Surrogate-model predictions for known or invented materials (not calculations):

According to ML-r²SCAN+D4, BaAlO$_4$B in P$\bar{6}$, hexagonal has a bulk elastic modulus of 78 GPa.
At the ML-r²SCAN level, AlZrGe$_2$ in I$\bar{4}$m2, tetragonal shows a bulk elastic modulus of 109 GPa.
At the ML-r²SCAN level, Au$_3$Ir$_2$ in P4/nmm, tetragonal shows a bulk elastic modulus of 201 GPa.
According to ML-r²SCAN, tantalum pentoxide in C2/c, monoclinic has a bulk elastic modulus of 140 GPa.
According to ML-r²SCAN, S$_2$Al$_8$N$_{11}$ in P$\bar{1}$, triclinic has a bulk elastic modulus of 189 GPa.
At the ML-r²SCAN level, Cu4GeAl3 in Pm shows a bulk elastic modulus of 122 GPa.
According to ML-r²SCAN, Ba3CaMg6In2 in P63/mmc has a bulk elastic modulus of 27 GPa.
According to ML-r²SCAN, Ag$_4$PtRh$_3$ in P4/mmm, tetragonal has a bulk elastic modulus of 165 GPa.
At the ML-r²SCAN+U level, HfTa4Si10O18 in Pmm2 shows a bulk elastic modulus of 120 GPa.
According to ML-r²SCAN, Nb$_3$Te$_2$ in I4/mmm, tetragonal has a bulk elastic modulus of 49 GPa.
According to ML-r²SCAN+rVV10, Ag2Hg3Ge2AsS6 in I-4m2 has a bulk elastic modulus of 56 GPa.
At the ML-r²SCAN level, tantalum diphosphide in P4/nmm, tetragonal shows a bulk elastic modulus of 173 GPa.